Estimates, from a fitted model

# ML-estimated heat of formation [eV/atom]; ML-estimated melting point [K]; ML-estimated Debye θ [K]
Rb₂NaLaCl₆: -2.44, 980, 190
rhodium bromide: -0.59, 730, 164
Cs₂RuCIBr₆: -0.88, 577, 103
HoIO: -3.01, 1753, 203
copper silicofluoride: -2.85, 753, 364
Ge₀.₉₇Pb₀.₀₃: 0.02, 918, 334
Rb4CdF6: -2.79, 1055, 227
HfLiSr₂O₆: -2.92, 1943, 392
CuSeH₆O₇: -0.96, 557, 358
cubic Li₀.₂₁Ni₀.₇₉O (space group No. 225): -1.43, 2026, 581
Li₃Ho: 0.03, 593, 205
AlCu₃: -0.18, 1300, 334
Ho₄Mn₆Cr₄C₉: -0.36, 1881, 449
BaRh₂O₄: -1.65, 1730, 306
SnPd2: -0.60, 1406, 215
Cu₂Te₅: -0.07, 746, 189